Surrogate-model predictions

crystal  theory  work per unit area to separate the interface into two free surfaces [J/m²]
F-43m BAs(110) covered by Pm-3m UO3(110)  estimated r2SCAN+rVV10  1.41
Fd-3m LiGa(111) covered by I4/mmm NbPd3(112)  estimated r2SCAN+rVV10  2.13